Machine-learning estimates, not calculations

MgO2H2(0001) (P-3m1) on potassium cuprate(III) (110) (Cmcm) | surrogate r2SCAN+rVV10 | work of separation: 0.5 J/m²
R-3m KYS2(10-14) on Ibam SiSe2(010) | surrogate r2SCAN+rVV10 | work of separation: 0.3 J/m²
zinc tungstate (111) (P2/c) on thorium silicate (110) (I41/amd) | surrogate r2SCAN+rVV10 | work of separation: 0.7 J/m²
calcium oxide (100) (Fm-3m) on SrZnF4(001) (I41/a) | surrogate r2SCAN+rVV10 | work of separation: 0.9 J/m²
trichromium silicide (100) (Pm-3n) on scandium monosilicide (111) (Cmcm) | surrogate r2SCAN+rVV10 | work of separation: 3.4 J/m²
Co2FeSi(110) (Fm-3m) on niobium digermanide (10-10) (P6222) | surrogate r2SCAN+rVV10 | work of separation: 3.7 J/m²
cobalt(0001)–calcium titanate (001) interface | surrogate r2SCAN+rVV10 (remark: this method failed a lab check: a work of adhesion's change between two substrates) | work of separation: 1.2 J/m²
BaAg2(011) (Imma) on indium phosphate (001) (Cmcm) | surrogate r2SCAN+rVV10 (remark: this method failed a lab check: work of separation) | work of separation: 2.6 J/m²